amorphous B86Hf7La7 oxide was studied in ML-r²SCAN+rVV10 (remark: a learned potential made the glass), where its density ρ equals 2.95 g/cm^3.
Within ML-r²SCAN, a dilute Ti solute in Rh [Fm-3m] is found to have a solution energy relative to the elemental solute of -2.68 eV.
Within ML-r²SCAN, the (111) surface of SbVO5 [P21/c] (from the bulk band edges) is found to have an ionization potential of 8.84 eV.
A substitutional N impurity at the O site (N_{O}) in PrInO3 (praseodymium indate) [Pnma] was studied in ML-HSE (remark: further charges may be stable; 4f levels left out), where its (-1/0) CTL above the VBM equals 1.94 eV.
Within ML-r²SCAN, BaCa2Cr [Cmcm] is found to have a shear modulus G of 9.8 GPa.
Within ML-r²SCAN, Zn and S on each other's sites in S3ZnN2 [P63/mmc] (charge: 0) is found to have an antisite pair formation energy (nearby sites) of 2.24 eV.
Within ML-r²SCAN+U, ZnCoP2O7 [C2] is found to have a shear modulus G of 55 GPa.
Within ML-r²SCAN, a LaGa2/silicon(111) Schottky junction, with Se segregated at the interface is found to have an interfacial energy σ of 0.02 J m-2.
Within ML-r²SCAN+D3, a-As13Ga29Te58 (remark: a learned potential made the glass) is found to have an energy of formation per atom of -0.16 eV/atom.
Within ML-r²SCAN+rVV10, amorphous Pb63Hf37 oxide (remark: a learned potential made the glass) is found to have a ΔE_form of -2.36 eV/atom.
the Sc4Be6B6Ir3Au3 (111) surface [P4/mmm] was studied in ML-r²SCAN, where its E_vac − E_F equals 4.23 eV.
BaRb2Sr2InSb4 [P-6] was studied in ML-r²SCAN+rVV10, where its predicted band-gap energy equals 0.05 eV.